Neural-network predictions for materials that may not exist.

Crystal, Space group, Functional, Result
CaAl2MnO6, "P21/c, no. 14", ML-DFT-r2SCAN, density 4.0 g/cm³
Cu5Li6Pt, "P-3m1, no. 164", ML-DFT-r2SCAN, highest plasma frequency 6.3 eV